Exercise 4. Use the fact that the ML-estimated smallest direct gap of Cd2C is 1.89 electron volts.